{"formula": "interface of La0.5Y0.5Al0.75In0.25O3 with Sr0.5Pb0.5Sn0.75Ge0.25O3, strained to NdGaO3 (001)", "xc": "an ML model of a dielectric-dependent hybrid+SOC", "remark": "this method failed a lab check", "VBM of La0.5Y0.5Al0.75In0.25O3 relative to Sr0.5Pb0.5Sn0.75Ge0.25O3 [eV]": -0.78}
{"formula": "Ti3AlN(110) [Pm-3m]/LaLuO3(100) [Pnma] Schottky contact", "xc": "ML-r²SCAN+rVV10 with HSE06 band edges", "remark": "this method failed a lab check", "electron injection barrier [eV]": 2.13}